{"formula": "YInSnBr6", "sg": "P312", "xc": "ML-r²SCAN+rVV10", "ab-plane hole mass [m₀]": 1.31}